Throughout this document, values are a machine-learned model's estimates of what the named functional would produce, not calculations or measurements. Some random noise has been added.

The value we adopt for the estimated r2SCAN best-site segregation energy of an interstitial nitrogen atom sitting between the V$_3$Si film and the Si(110) surface (remark: an idealized interface) is about -1.1 eV.
The estimated r2SCAN prediction for the segregation energy of an extra tungsten atom between lattice sites at the buried interface of PdGe-covered Si(111) (remark: an idealized interface) is -2.0 eV.
For antimony at a site normally held by Si at the interface of Si(111) with an overlayer of HfN (rock salt) (remark: an idealized interface), estimated r2SCAN gives the best-site segregation energy (interface minus semiconductor interior) as about -0.6 eV.
[estimated r2SCAN] The segregation energy (negative when the best interface site is more stable than a site inside the semiconductor) for an interface between Sr and Ge(111) containing one ruthenium atom in an interstitial position (remark: an idealized interface) is -2.59 eV.
Our estimated r2SCAN estimate of the energy of segregation (dopant at the optimal interface site minus dopant in the semiconductor) for an interstitial iron atom sitting between the RhGa (relaxed from COD 1540930) film and the Si(001) surface (remark: an idealized interface) is -2.0 eV.
